Approximate values from a learned model for materials that may not exist (not first-principles results):

Q: What does ML-r2SCAN+rVV10 give for Hg$_{3}$Sr$_{4}$O$_{6}$(OH)Cl (space group C2/m)?
A: The formation energy is -2.0 eV per atom.

Task: estimate the ML-r²SCAN result for the (110) surface of Hf2NbSn2 (space group P4/mbm).
Answer: adsorption energy of H by r2SCAN -1.3 eV

Task: estimate the ML-HSE06 + SOC result for the Al$_{0.25}$Ga$_{0.75}$N/In$_{0.1875}$Al$_{0.0625}$Ga$_{0.75}$N heterojunction, coherently strained to (0001)-oriented ZnO (remark: this method failed a lab check).
Answer: hole barrier from the first layer into the second -0.2 eV

Task: estimate the ML-r²SCAN result for the barium technetium oxide Ba$_{7}$Tc$_{8}$O$_{24}$ (space group P4/mmm).
Answer: shear modulus 98 GPa